However they are worded, all statements below give machine-learned estimates of the named method's results, not calculations or measurements. Some random noise has been added.

For a system consisting of the complex formed by substitutional Co and the Ta interstitial in Ge, the ML-predicted HSE06 binding energy (positive if they attract) (between neutral defects) is 2.6 eV.
If you need the separation energy per unit area (after relaxation, impurity kept on the side that minimizes the energy) for Pd (001) in contact with C-ended WC (0001) across an interface containing O at a coverage of 0.25 ML (remark: not checked against measurements), ML-predicted r2SCAN gives about 2.98 J/m^2.
Entry for Ba on Si's site next to interstitial Ni in diamond cubic Si (Fd-3m): ML-predicted HSE06 binding energy (positive if they attract) (between neutral defects) = 1.93 eV.
ML-predicted HSE06 predicts the binding energy E$_{b}$ (neutral defects, positive = bound) for the Al–Pd complex (Al$_\text{i}$–Pd$_\text{i}$) in zinc-blende SiGe (F-43m, #216, an ordered alloy) to be about 1.1 eV.
In the ML-predicted r2SCAN description of an overlayer of Ag (111) on baddeleyite-structured ZrO2 (111) with 6.1e14 atoms/cm² of S at the buried interface (remark: not checked against measurements), the relaxed adhesion energy (work per area to split the interface, minimized over which surface keeps the impurity) is 0.1 J/m^2.
